Estimates, from a fitted model

# ML-estimated formation enthalpy [eV/atom]; ML-estimated linear thermal expansion coefficient [10⁻⁶/K]
CoIn | -0.03 14.2
CaH4Br2O2 | -1.52 26.8
CeOs2 | -0.26 6.9
K3MoN3 | -0.48 24.8
Y2NiSe4 | -1.57 13.2
Ti2H | -0.27 10.2
K2Ca2O3 | -2.41 18.1
AsGa3 | -0.14 14.3
Co2O3 (cobalt(III) oxide) (P-3m1) | -1.24 8.5
AlFe2 | -0.21 12.7
KCCl5 | -0.91 43.0
Cs3HO | -0.89 29.0
Sn4Rh3 | -0.50 11.7
GdFe2Co3 | -0.17 10.3
Tm2Cu3Se3O15 | -1.56 8.9
Fm-3m TaSi0.4681B0.5279 | -0.67 6.9
CsZnF3 | -2.86 20.6
Al13N2 | -0.21 14.2
Li3Na(WSe4)2 | -0.78 24.2
TaI5 (tantalum pentaiodide) | -0.47 31.1
LiLa4NO9 | -3.02 14.6
RhIO | -0.64 13.5
V1.078In0.05S2 | -1.01 14.7
CCo | 0.11 8.9
Y5As3 | -1.38 11.9
MnAg | 0.02 17.2
SnV4Se4S4 | -0.90 12.3
Be2Si | -0.08 7.5
SiNiO3 | -2.38 10.0
K3NbP2O9 | -2.65 24.7
Pt3Sn4 | -0.54 12.0
EuCoO3 | -2.42 9.8